ML-r2SCAN+rVV10 with HSE06 band edges predicts that a film of CaO2(001) (I4/mmm) on InAs(111)A (F-43m) has a barrier height for holes going from CaO2 to InAs of -1.7 eV.

ML-r2SCAN gives Li1 Nb1 O7 Si2 [P4bm, No. 100] an optical permittivity ε_opt of 3.1.

ML-r2SCAN gives the (001) surface of Ge1 P1 S2 Y4 [P2/m, No. 10] a surface energy of 1.3 J m⁻².

ML-r2SCAN+rVV10 predicts that amorphous BaO-doped Ta2O5 (9.5 mol% BaO) (remark: a learned potential made the glass) has a mass density of 7.4 g/cm³.